Estimates, from a fitted model

Columns: ML-estimated band gap [electron-volts]; ML-estimated highest phonon frequency ω_max [cm⁻¹]
Ge₀.₀₆Sn₀.₉₄S: 1.14 290
RbInCdS₃: 2.83 343
CeMg₁.₄Ca₀.₆H₇Cu: 1.70 1549
CrZnO₂: 2.52 625
PrPH₅C₀.₉₇Mo₀.₀₃O₇: 4.84 3181
KAg₂TiSe₃: 1.30 329
Mn₀.₄₂Zn₂.₅₈As₂O₈ (space group P2₁/c, no. 14): 3.62 919
K₅NaGe₄: 1.01 279
Co₀.₀₁Al₀.₉₉P₀.₉₉Se₀.₀₁: 2.41 449
BaSiHgS₄: 3.36 559
In4Ag2Te7: 0.84 172
Ta0.4Nb0.6Cu3Se4: 2.17 309
ZnO₀.₉₆Te₀.₀₄: 2.90 552
Cd₂SiGeAs₄ (space group I4̄, no. 82): 1.07 388
CeS₁.₆O₀.₄: 1.88 441
AlGaO₅Sr₂: 5.12 838
Sn0.68Ge0.32S: 1.29 311
Co₅B₃S₉F: 1.62 906
MgSi₀.₀₅Ge₀.₉₅N₂: 4.18 839
SrBi₂O₄: 3.06 640
La₂S₃O₁₂: 7.42 1237
ScTl₃AgSbS₆: 1.44 346
Cs₁.₇₅K₀.₂₅NaCrCl₆: 2.78 327
NaVSb₂O₇: 2.49 887
GaAs₀.₉₉C₀.₀₁ (space group F4̄3m, no. 216): 1.35 314
Sm(AgS)3: 1.77 286
Bi₁₃O₁₇Cl₃: 2.78 606
Gd₀.₀₅B₀.₉₅H₃: 6.17 2998
Cu₁.₇₂Bi₀.₂₈O: 1.73 606
BaTb₂Ti₃O₁₀: 3.28 831
YGd₂ClO₄: 5.20 609
NdAgS₂ (space group P2₁, no. 4): 2.12 280